Rough figures, taken from calculations and perturbed at random.

Modelling Si migration by the vacancy mechanism in GaP (F-43m, zinc-blende, on Ga's site, paired with a vacancy of Ga, charge -2) with approximate r2SCAN meta-GGA, one finds that the highest transition state energy for dopant hopping is about 2.54 eV.
Note on S migration by the vacancy mechanism in AlAs (F-43m, zinc-blende, on As's site, paired with a vacancy of As, charge -2): highest transition state energy for dopant hopping with approximate HSE06 hybrid DFT is 2.1 eV.
For reference, the approximate r2SCAN meta-GGA highest transition state energy for dopant hopping for Al migration by the vacancy mechanism in Ru (P63/mmc, hcp, on Ru's site, paired with a vacancy of Ru) is 0.21 eV.
The approximate r2SCAN meta-GGA value of the highest transition state energy for dopant hopping for vacancy-assisted diffusion of substitutional Nb on Ta sites in cubic Ta (Im-3m, bcc) is about 0.68 eV.
If approximate r2SCAN meta-GGA is used for vacancy-assisted diffusion of substitutional Se on S sites in cubic ZnS (F-43m, zinc-blende, q = 0) (remark: The r2SCAN search in 64 sites also met a path whose top is at only about 2.9 eV; The lowest form's or the saddle's largest moves, in the smaller cell and then in HSE06, add up to over 0.8 Å, so HSE06's value is less sure), the resulting highest transition state energy for dopant hopping is 2.29 eV.
At the approximate r2SCAN meta-GGA level, the highest transition state energy for dopant hopping for F migration by the vacancy mechanism in ZrO2 (P42/nmc, tetragonal, on O's site, paired with a vacancy of O, charge +3) (remark: The guest and the vacancy have formal charges of one sign, so they may repel, and be kept together only by the definition) is 0.10 eV.
